formula & functional & remark & φBp [eV] \\
\hline
Ba3SnO(111)/AlF3(10-11) stack & ML-r2SCAN+rVV10 with HSE06 band edges & this method failed a lab check & 8.02 \\